Estimated by a model fitted to DFT

With ML-predicted HSE06, we obtain for Mg on Al's site next to Ta on Al's site in alpha-Al2O3 (R-3c) (remark: shallow levels aren't counted) a E(0/-1) − E_VBM of 6.36 eV.
Calculations on a V_O vacancy beside Sn on the Si site in α-quartz SiO2 with ML-estimated HSE06 (remark: shallow levels aren't counted) yield a CBM-referenced depth of ε(0/-1) of 1.55 eV.